Sc5ZrRu6 [P63/mmc]
functional: ML-DFT (r2SCAN)
volume-specific absorption cross-section σ$_{abs}$/V of a small sphere in H₂O (400–700 nm): 13.4 μm²/μm³

BMo$_2$Ru$_2$Rh$_4$ [Fm$\bar{3}$m]
functional: ML-DFT (r2SCAN)
volume-specific absorption cross-section σ$_{abs}$/V of a small sphere in H₂O (400–700 nm): 7.09 μm²/μm³

Bi$_6$ZnNa [R$\bar{3}$m]
functional: ML-DFT (r2SCAN)
volume-specific absorption cross-section σ$_{abs}$/V of a small sphere in H₂O (400–700 nm): 11.7 μm²/μm³

AlGa$_5$Sc$_4$ [P4/mmm]
functional: ML-DFT (r2SCAN)
volume-specific absorption cross-section σ$_{abs}$/V of a small sphere in H₂O (400–700 nm): 12.6 μm²/μm³